ML estimates for known or invented materials (not first-principles results):

RbZnMg3F9 [P-6c2], point defect Vac_{Mg}[0], Mg-rich chemical potentials / ML-r2SCAN / energy of formation 12.93 eV
Pnma MoO3(100) on F-43m SiGe(110) / ML-r²SCAN+rVV10 with HSE06 band edges / valence-band offset (MoO3 minus SiGe) -2.71 eV
VRhPt6 [P4/mmm] / ML-r2SCAN / shear elastic modulus 100 GPa
Al3SbTe2Se [Pca21] / ML-r²SCAN+rVV10 (remark: without LO-TO splitting) / highest Γ-point phonon frequency 385 cm-1
ScRh contact on SiGe(110) / ML-r2SCAN / interfacial energy σ 0.41 J m-2
Zr48Si18As34 glass / ML-r²SCAN with HSE06's shift (remark: a learned potential made the glass; this method failed a lab check) / estimated Tauc gap 2.59 eV
Hf0.5La0.39Si0.11O1.225N0.387 glass / ML-r2SCAN (remark: a learned potential made the glass) / static dielectric constant 21.7
I4/m Hf5Te4(110) on I-42m Cu2HgGeS4(001) / ML-r²SCAN+rVV10 (remark: this method failed a lab check) / work of interfacial separation 0.98 J m-2
Na2CuGeSe4 [I-42m], (110) slab / ML-r²SCAN+rVV10 / E_vac − E_F 4.19 eV
Rb7O2Br3 [I4/mmm], (110) slab, from the bulk band edges / ML-r2SCAN / IP 1.87 eV
Fe2BeSi3 [P-3m1], Be–Si exchange defect, charge: 0 / ML-r2SCAN / site-exchange energy for two neighboring atoms 0.27 eV
K(110) [Im-3m] on top of ZrS3(001) [P21/m] / ML-r²SCAN+rVV10 (remark: this method failed a lab check) / work of interfacial separation 1.03 J m-2
titanium [P63/mmc], dilute Ag impurity / ML-r2SCAN / enthalpy of solution from the pure element 0.43 eV
Pb(100) [Fm-3m] on top of ZrSe3(001) [P21/m] / ML-r²SCAN+rVV10 (remark: this method failed a lab check) / work of interfacial separation 0.57 J m-2
1L-α-In2Se3 (octahedral In down) contacted by VTe2 / ML-r²SCAN+rVV10 with HSE06 band edges (remark: this method failed a lab check) / Schottky barrier height for electrons -0.16 eV
Na2Se [Fm-3m], Pr on Na's site, in the growth that favours it most / ML-r²SCAN+rVV10 with HSE06 band edges (remark: further charges may be stable) / ΔH_f (E_F = E_VBM + E_g/2) -0.22 eV
In2AlP3 [Pmn21], (010) slab / an ML model of the study of adsorption in HSE06 (starting from r²SCAN+rVV10's structures) / ΔE_O* (HSE06) 1.22 eV
amorphous As3Se97 / ML-r²SCAN+rVV10 (remark: a learned potential made the glass) / Young's modulus 11.5 GPa
W17FeSi36 [P4/mmm] / ML-r2SCAN / shear elastic modulus 198 GPa
Rb2Se2 [Pbam] / ML-r²SCAN+rVV10 / CBM effective mass 0.73 m₀
Na2Hf(OH)6 homobilayer / ML-r²SCAN+rVV10 (remark: this method failed a lab check) / interlayer separation energy 0.456 J m-2
Pt [Fm-3m], dilute Zr solute / ML-r2SCAN / enthalpy of solution from the pure element -4.37 eV
TiTa3N6 [Pbcn], point defect Vac_{Ta}[0], Ta-rich chemical potentials / ML-r2SCAN / energy of formation 3.85 eV
B15AsN16 [R3m] / ML-HSE06+D3 / estimated band-gap energy 4.02 eV
K2AgP [Cmcm] / ML-r²SCAN+rVV10 / average lattice thermal conductivity κ_L at 300 K without isotope scattering (Boltzmann transport equation, r2SCAN) 1.76 W m⁻¹ K⁻¹
In4Ga4SiRu3O24 [P4/nmm] / ML-HSE06 / estimated band-gap energy 1.06 eV
InGeTe3 [R-3], point defect I_{Te} / ML-r²SCAN+rVV10 with HSE06 band edges (remark: further charges may be stable) / charge-state transition level (0/+) referenced to the VBM 1.11 eV
amorphous B46La42Si6Ti6 oxide / ML-r²SCAN+rVV10 (remark: a learned potential made the glass) / ΔE_f -3.23 eV/atom
amorphous Sb82Mg16Sc2 oxynitride with 23% N / an ML model of a learned potential / specific mass 4.96 g/cm3
ScPt9In2 [P4/mmm], (112) slab / ML-r2SCAN / E_vac − E_F 4.89 eV
TiRh5Ga4 [P4/mmm] / ML-r2SCAN / estimated band-gap energy 0.00 eV
lanthanum metal [P63/mmc], dilute Si impurity / ML-r2SCAN / enthalpy of solution from the pure element -1.04 eV